{"compound": "cubic sodium (100) contact to tetragonal magnesium fluoride (100)", "method": "ML-r2SCAN+rVV10 with HSE06 band edges", "remark": "this method failed a lab check", "φBn [eV]": 1.2}
{"compound": "Hf2 Mn1 Mo1 V1", "space_group": "No. 166", "method": "ML-DFT (PBEsol)", "elastic shear modulus [GPa]": 54}
{"compound": "K2MgMnF6", "space_group": "Cm", "method": "ML-r2SCAN+U", "effective hole mass [m₀]": 18}
{"compound": "SrWON2", "space_group": "P1", "system": "C on N's site", "method": "ML-DD-RSH-CAM", "remark": "further charges may be stable", "(0/1-) level relative to the valence band maximum [eV]": 0.8}
{"compound": "(Sc,Po)Ox-inserted amorphous SiO2/HfO2 (inserted cations: 75% Sc, 25% Po)", "method": "ML-DFT (r2SCAN)", "remark": "a learned potential made the glass; this method failed a lab check; the HfO2 is largely crystalline", "threshold-voltage change (ΔVTH) [V]": -0.56}
{"compound": "Cu2 Rb2 S5", "space_group": "No. 63", "system": "(1 0 0) slab", "method": "ML-DFT (r2SCAN)", "surface energy [J m-2]": 0.2}
{"compound": "Ba3Ir3In", "space_group": "Cmcm", "method": "ML-DFT (r2SCAN)", "ħω_p [eV]": 2.3}
{"compound": "melt-quenched amorphous As-Te-Se-Ga (29 at.% Te, 28 at.% Se and 11 at.% Ga, balance As)", "method": "ML-r2SCAN+D3", "remark": "a learned potential made the glass", "estimated bandgap energy with band tails omitted [eV]": 1.2}
{"compound": "Br1 H3 Ni2 O3", "space_group": "No. 11", "method": "ML-r2SCAN+rVV10 and HSE06", "high-frequency dielectric constant": 3.4}
{"compound": "barium fluoride (110) (fluorite type)–lanthanum (001) interface", "method": "ML-r2SCAN+rVV10 with HSE06 band edges", "φBn [eV]": 1.6}
{"compound": "GaAs/Si0.96875Sn0.03125 on InAs0.25P0.75(001)", "method": "ML-HSE06+SOC", "remark": "this method failed a lab check", "electron barrier from GaAs into Si0.96875Sn0.03125 [eV]": -0.3}
{"compound": "H3 Mn1 Rb1", "space_group": "No. 194", "method": "ML-DD-RSH-CAM with spin-orbit coupling", "estimated band gap Eg [eV]": 3.7}
{"compound": "MgGeAsP", "space_group": "Pna21", "method": "ML-LAK", "ΔHf [eV/atom]": -0.4}
{"compound": "As2 Pt1 S2 Te2", "space_group": "No. 4", "method": "ML-r2SCAN+rVV10", "remark": "without LO-TO splitting", "top zone-centre optical mode [cm-1]": 339}
{"compound": "Ba2 Ca3 V6", "space_group": "No. 166", "system": "(10-11) slab", "method": "ML-DFT (r2SCAN)", "surface energy [J m-2]": 0.5}
{"compound": "La1 O4 V1", "space_group": "No. 82", "system": "(1 0 0) slab", "method": "ML-RPBE", "DFT-RPBE CO adsorption energy [eV]": -0.1}
{"compound": "Ni1 Sb2 Si2 V1", "space_group": "No. 147", "method": "ML-DFT (r2SCAN)", "incompressibility [GPa]": 97}
{"compound": "HfMnSiPdO8", "space_group": "I4/mcm", "system": "at 300 K", "method": "ML-r2SCAN+U+rVV10", "κ_lat without phonon-isotope scattering [W/m-K]": 12}
{"compound": "Sr2PtAl4Pd3", "space_group": "P-4m2", "method": "ML-DFT (r2SCAN)", "ħω_p [eV]": 4.7}
{"compound": "Ga2 In1 Pd3 Sc2", "space_group": "No. 26", "system": "(1 1 2) slab", "method": "ML-DFT (r2SCAN)", "surface energy [J m-2]": 1.3}
{"compound": "amorphous Ti85Ba12P3", "method": "ML-DFT (r2SCAN)", "remark": "a learned potential made the glass", "E_form [eV/atom]": 0.1}
{"compound": "NaTaSb2O6", "space_group": "Pnma", "method": "ML-r2SCAN+U", "ΔHf [eV/atom]": -2.2}
{"compound": "orthorhombic NdRhO3 (001) on tetragonal barium peroxide (001), lattice match 2", "method": "ML-r2SCAN+rVV10 with HSE06 band edges", "remark": "4f levels left out", "hole barrier from NdRhO3 into BaO2 [eV]": 0.9}
{"compound": "TmSrCuGe2Si", "space_group": "Fmmm", "method": "ML-DFT (r2SCAN)", "remark": "4f levels left out", "estimated band gap Eg [eV]": 0.0}
{"compound": "Ta (elemental tantalum)", "space_group": "No. 229", "system": "single cobalt impurity atom", "method": "ML-DFT (r2SCAN)", "solution energy relative to the elemental solute [eV]": 0.3}
{"compound": "La2 Nd1 Se3", "space_group": "No. 189", "method": "ML-DFT (r2SCAN)", "elastic shear modulus [GPa]": 35}
{"compound": "Sr2CoUO6", "space_group": "Cmcm", "system": "(130) surface, from the bulk band edges", "method": "ML-r2SCAN+U", "ionisation energy [eV]": 4.9}
{"compound": "Br1 Cl6 H1 Tc1", "space_group": "No. 1", "method": "ML-r2SCAN+rVV10", "effective hole mass [m₀]": 13}
{"compound": "melt-quenched amorphous hafnium aluminum silicon oxide (Hf0.54Al0.26Si0.2O1.87)", "method": "ML-r2SCAN+rVV10", "remark": "a learned potential made the glass", "elastic modulus [GPa]": 130}
{"compound": "HgFeMoO4", "space_group": "I-4m2", "system": "(116) surface, from the bulk band edges", "method": "ML-hybrid DFT (HSE06)", "ionisation energy [eV]": 6.0}
{"compound": "tetragonal platinum(II) sulfide (101) covered by cubic strontium fluoride (111)", "method": "ML-r2SCAN+rVV10", "remark": "this method failed a lab check", "work of separation [J m-2]": 0.6}
{"compound": "Ac1 Li1 O8 S2", "space_group": "No. 123", "method": "ML-DFT (r2SCAN)", "lattice contribution to the thermal conductivity at 300 K (directional average, single isotope per element, r2SCAN + BTE) [W/m-K]": 2.9}